Surrogate-model predictions

| Compound | Space group | System | Functional | Remark | Result |
|---|---|---|---|---|---|
| theta-Al2O3 | - | Na interstitial beside interstitial Na | surrogate HSE06 | shallow levels aren't counted | +2/0 level relative to the VBM 5.51 eV |
| zinc-blende SiGe | - | Pt_Ge-Sb_Ge pair, an ordered alloy | ML-HSE06 | - | binding energy (positive if they attract) (between neutral defects) 0.8 eV |
| polar orthorhombic HfO2 | Pca21 | Mg occupying one Hf site with the Lu_Hf substitutional defect as its nearest neighbour | ML-estimated HSE06 | shallow levels aren't counted | ε(-1/-3) measured down from the conduction band edge 4.51 eV |
| 3C-SiC | F-43m | 1NN complex of a single F interstitial with the Na_i defect | ML-estimated HSE06 | - | binding energy (positive if they attract) (F_i(-1) + Na_i(+1) → F_i–Na_i(0)) 0.87 eV |
| bixbyite In2O3 | - | Cl_int(+3) | ML-HSE06 | - | migration enthalpy 1.79 eV |
| silicon | - | interstitial Co paired with an interstitial H atom at nearest-neighbour distance | ML-predicted HSE06 | - | binding energy (positive if they attract) (Co_i(+1) + H_i(+1) → Co_i–H_i(+2)) -0.2 eV |
| rock-salt MgO | - | interstitial N with charge -3 | ML-estimated r2SCAN | - | kinetic barrier to long-range diffusion 2.05 eV |
| 3C-GaP | - | Sn_Ga-Zn_Ga pair | surrogate HSE06 | - | binding energy for all-neutral constituents 2.6 eV |
| InGaZnO4 | P2/m | Hf-on-In substitution next to substitutional Al on the Zn site, an ordered alloy | estimated HSE06 | - | binding energy with pair and constituents neutral -0.19 eV |
| HfZrO4 | Pc | Ta_Zr substitution beside substitutional Sr on the Hf sublattice, an ordered alloy | ML-estimated HSE06 | - | binding energy at E_F = mid-gap 0.48 eV |
| quartz-type GeO2 | - | first-neighbour pair formed by the Ni interstitial and N substituting for O | ML-estimated HSE06 | shallow levels aren't counted | energy of the 0/-1 transition above the valence band top 4.04 eV |
| alpha-quartz SiO2 | P3221 | single K interstitial next to one F atom in place of a host O atom | estimated HSE06 | - | complex binding energy, F_O(-1) + K_i(+1) → F_O–K_i(0) 1.78 eV |
| CuAu-type InGaAs2 | - | Al_In-V_In complex, an ordered alloy | ML-estimated HSE06 | - | binding energy, neutral complex from neutral partners 0.05 eV |
| wurtzite AlN | - | O on the N site paired with a N vacancy in the 0 charge state | estimated HSE06 | - | migration barrier 4.99 eV |
| hexagonal GaN | - | Mo_Ga-Ga_i pair | surrogate HSE06 | - | pair binding energy for a Fermi level at the conduction band's bottom 1.96 eV |
| ZrO2 | P42/nmc | Ag migration by the interstitial mechanism, tetragonal, charge 0 | surrogate HSE06 | - | activation energy for migration 1.35 eV |